About these data: all values are estimated by a machine-learned model of the named method and are neither calculated nor measured. Some random noise has been added.

According to ML-estimated r2SCAN, the dopant segregation energy for an interface between amorphous TiZrO4 and Ge(001) containing a single Mn interstitial (remark: an idealized interface; a learned potential made the glass) equals -1.54 eV.
In this work, the bulk-to-interface transfer energy (dopant energy at the best interface site minus that in the semiconductor) for the Nb2Se/Si(001) heterointerface hosting a single O interstitial (remark: an idealized interface) at the ML-estimated r2SCAN level is about -1.5 eV.
ML-estimated r2SCAN dopant segregation energy for a substitutional Sn atom at the interface of Au (fcc) on SiGe(001) (remark: an idealized interface): about -0.3 eV.
The short answer is that the ML-estimated r2SCAN dopant segregation energy (positive if the dopant prefers the semiconductor interior to every interface site) for a single C atom replacing Si in the interfacial region of Gd3Si5/Si(110) (remark: an idealized interface) is -1.5 eV.
The ML-estimated r2SCAN number for the segregation energy (best interface site versus semiconductor bulk, negative values favour pile-up) of substitutional S at the junction of Sn and Si(001) (remark: an idealized interface) is -2.2 eV.
With the ML-estimated r2SCAN functional, the bulk-to-interface segregation energy for the Au2Ga/Si(110) interface with Mn at an interstitial site (remark: an idealized interface) works out to -0.8 eV.
For substitutional Al at the junction of BaSi6 and Si(001) (remark: an idealized interface), ML-estimated r2SCAN gives the dopant segregation energy (best interface site relative to the semiconductor interior, negative if the interface is preferred) as -0.6 eV.
Evaluating the segregation energy (best interface site versus semiconductor bulk, negative values favour pile-up) for Be on the Si sublattice sitting between the Pt2Sn3 film and the Si(110) surface (remark: an idealized interface) with ML-estimated r2SCAN gives about -1.84 eV.
The ML-estimated r2SCAN value of the interface segregation energy (lowest-energy interface site minus semiconductor bulk site) for an interstitial Mn atom in the interfacial region of Ni2Ga3 (relaxed from COD 7221118)/Si(110) (remark: an idealized interface) is -1.6 eV.
Next is substitutional C at an interface site in the LaGe (relaxed from COD 7222537)/Si(111) stack (remark: an idealized interface), where ML-estimated r2SCAN puts the dopant segregation energy (positive if the dopant prefers the semiconductor interior to every interface site) at -0.6 eV.
If you need the solute segregation energy (energy with the dopant at its preferred interface site less that with it in the semiconductor) for an interstitial Pt atom at the buried interface of ZrSi (FeB type)-covered Si(110) (remark: an idealized interface), ML-estimated r2SCAN gives about -2.4 eV.
This section concerns Te on a host lattice site at the PtSn4/Si(110) interface (remark: an idealized interface), whose dopant segregation energy in ML-estimated r2SCAN is about -1.85 eV.
